Within ML-DFT-HSE06, the plutonium thallium sulfide Pu5TlS5 in C2/m, No. 12 is found to have an estimated electronic band gap of 0.0 eV.

Within an ML model of an optimally tuned hybrid with spin-orbit coupling, the potassium lithium uranium sulfide KLiUS3 in Cmcm, No. 63 is found to have an estimated electronic band gap of 2.7 eV.

Within ML-DFT-HSE06, the yttrium scandium iron oxide YSc6FeO12 in P-6, No. 174 is found to have an estimated electronic band gap of 3.6 eV.

the nickel rhodium sulfide Ni2RhS4 in R3, No. 146 was studied in ML-DFT-HSE06, where its estimated electronic band gap equals 0.0 eV.